Surrogate-model predictions

estimated r2SCAN+rVV10 predicts that Mg(0001) on C-ended Ti3AlC(111) (antiperovskite structure) (remark: this method has passed no lab check, and failed one on pairs that react) has a work of separation of 2.53 J/m². estimated r2SCAN+rVV10 predicts that a 4H SiC (0001)A/P6$_3$mc GaN (10$\bar{1}$0) stack has a work of separation of 3.77 J/m². estimated r2SCAN+rVV10 predicts that I4/mmm Na2HgO2(001) on F-43m BeS(100) has a work of separation of 1.4 J/m². estimated r2SCAN+rVV10 predicts that a P2$_1$2$_1$2 Pd$_7$Se$_4$ (010)/Cmcm TiSi$_2$ (010) stack has a work of separation of 3.35 J/m².